Machine-learning estimates, not calculations

IGZO (InGaZnO₄) [#10], nearest-neighbor Ga_Zn–Sc_Zn pair, ordered arrangement of the alloy atoms
functional: ML-predicted hybrid DFT (HSE06)
Eb (energy cost of separating the pair) for Ga_Zn[1+] + Sc_Zn[1+] → (Ga_Zn–Sc_Zn)[2+]: -0.31 eV

rutile stannic oxide [#136], Nb diffusing interstitially, +5 charge state
functional: surrogate DFT (r2SCAN)
migration barrier: 1.16 eV

4H-silicon carbide, nearest-neighbor Al_Si–Re_Si pair
functional: estimated hybrid DFT (HSE06)
remark: shallow levels aren't counted
E(1-/2-) - E_VBM: 3.12 eV

zinc-blende GaP [F-43m], Al on Ga's site next to interstitial Co
functional: surrogate hybrid DFT (HSE06)
remark: shallow levels aren't counted
E(0/1-) - E_VBM: 2.19 eV

rutile GeO2 [P42/mnm], W on Ge's site next to interstitial Fe
functional: estimated hybrid DFT (HSE06)
remark: shallow levels aren't counted
E_CBM - E(3+/2+): 1.9 eV

zinc-blende cadmium telluride [#216], La diffusing interstitially, +1 charge state
functional: ML-estimated hybrid DFT (HSE06)
migration barrier: 1.05 eV

θ-aluminium oxide [#12], C diffusing interstitially, +4 charge state
functional: estimated hybrid DFT (HSE06)
migration barrier: 1.69 eV

baddeleyite-type hafnium dioxide, nearest-neighbor As_O–Si_Hf pair
functional: ML-hybrid DFT (HSE06)
remark: shallow levels aren't counted
E(7+/5+) - E_VBM: 0.81 eV

zinc-blende Si₀.₅Ge₀.₅, nearest-neighbor Bi_Ge–Pt_Ge pair, ordered arrangement of the alloy atoms
functional: estimated hybrid DFT (HSE06)
Eb (energy cost of separating the pair) for Bi_Ge[1+] + Pt_Ge[1-] → (Bi_Ge–Pt_Ge)[0]: 0.32 eV

fcc copper [#225], vacancy-mediated O diffusion on the Cu sublattice
functional: ML-predicted DFT (r2SCAN)
migration barrier: 0.64 eV

wurtzite gallium(III) nitride [#186], S diffusing interstitially, +2 charge state
functional: ML-predicted DFT (r2SCAN)
migration barrier: 1.27 eV

cuprite dicopper oxide [#224], Cr diffusing interstitially, +3 charge state
functional: surrogate hybrid DFT (HSE06)
migration barrier: 0.78 eV

germanium-I, nearest-neighbor C_Ge–Nᵢ pair
functional: ML-predicted hybrid DFT (HSE06)
Eb (energy cost of separating the pair) for C_Ge[0] + Nᵢ[1-] → (C_Ge–Nᵢ)[1-]: 0.96 eV

ZB gallium(III) arsenide, nearest-neighbor Mo_Ga–Te_As pair
functional: ML-estimated hybrid DFT (HSE06)
Eb (energy cost of separating the pair) for neutral pair from neutral constituents: 0.85 eV

2H-WS2 [P63/mmc], Re on W's site next to Ta on W's site
functional: estimated hybrid DFT (HSE06)
Eb (energy cost of separating the pair) for Re_W[1+] + Ta_W[1-] → (Re_W–Ta_W)[0]: 0.43 eV

m-zirconium oxide, nearest-neighbor Al_Zr–Ta_Zr pair
functional: ML-estimated hybrid DFT (HSE06)
Eb (energy cost of separating the pair) for Al_Zr[1-] + Ta_Zr[1+] → (Al_Zr–Ta_Zr)[0]: 0.34 eV

diamond cubic silicon, nearest-neighbor Feᵢ–Kᵢ pair
functional: ML-hybrid DFT (HSE06)
Eb (energy cost of separating the pair) for Fermi level in the middle of the gap: 0.02 eV

BN [F-43m], Sc on B's site next to a vacancy of N
functional: ML-predicted hybrid DFT (HSE06)
remark: shallow levels aren't counted
E_CBM - E(3+/2+): 5.32 eV

cubic scandium(III) oxide [#206], nearest-neighbor C_O–Hf_Sc pair
functional: ML-predicted hybrid DFT (HSE06)
remark: shallow levels aren't counted
E(3+/2+) - E_VBM: 2.59 eV

2H-tungsten diselenide, nearest-neighbor Ca_W–Mo_W pair
functional: surrogate hybrid DFT (HSE06)
remark: shallow levels aren't counted
E(0/1-) - E_VBM: 0.41 eV

wurtzite AlN [P63mc], As on N's site next to B on Al's site
functional: surrogate hybrid DFT (HSE06)
Eb (energy cost of separating the pair) for neutral pair from neutral constituents: 1.19 eV

alpha-quartz silicon dioxide [#154], nearest-neighbor Na_Si–Cᵢ pair
functional: ML-hybrid DFT (HSE06)
remark: shallow levels aren't counted
E_CBM - E(3-/4-): 0.05 eV

sinoite (disilicon dinitride oxide), nearest-neighbor B_Si–Mn_Si pair
functional: ML-hybrid DFT (HSE06)
remark: shallow levels aren't counted
E(2-/3-) - E_VBM: 4.9 eV

rock-salt magnesia [#225], vacancy-mediated As diffusion on the O sublattice, -1 charge state
functional: ML-predicted DFT (r2SCAN)
migration barrier: 4.78 eV